Within ML-r2SCAN+rVV10, non-crystalline Si₀.₉₁Ba₀.₀₉O₀.₃₁₇N₁.₀₆₂ (remark: a learned potential made the glass) is found to have a mass density (ρ) of 3.24 g/cm3.
Within ML-r2SCAN+rVV10, amorphous Ta38Mg37Ti25 oxide (remark: a learned potential made the glass) is found to have an energy of formation of -3.11 eV atom⁻¹.
Within ML-r2SCAN, GaTi₄SbO₁₂ in P2/m, No. 10 is found to have an effective mass of a hole (m*_h) of 2.50 m_0.
Within ML-r2SCAN with HSE06 band edges, the AlN(101̄0)/ScSn₂ interface (remark: this method failed a lab check) is found to have a barrier height Φ_Bn of 2.17 eV.
a-Al₂O₃ covered by crystalline Ta₃AlC₄, with 2 O/nm² at the interface was studied in ML-r2SCAN (remark: a learned potential made the glass), where its work of separation W_sep without relaxation equals 2.78 J/m^2.
Within ML-r2SCAN with HSE06's shift, amorphous Ge23P17Y60 (remark: a learned potential made the glass; this method failed a lab check) is found to have a predicted band gap energy by the Tauc method of 2.36 eV.
Within ML-r2SCAN, SbAsO₃ in P4̄m2, No. 115 is found to have a m_e* of 0.99 m_0.
Within ML-HSE06 + spin-orbit coupling, the Ga₀.₅₆₂₅Al₀.₄₃₇₅Sb/InSb₀.₃₇₅P₀.₆₂₅ interface, pseudomorphic on CdTe(001) (remark: this method failed a lab check) is found to have an E_c(InP₀.₆₂₅Sb₀.₃₇₅) - E_c(Al₀.₄₃₇₅Ga₀.₅₆₂₅Sb) of -0.70 eV.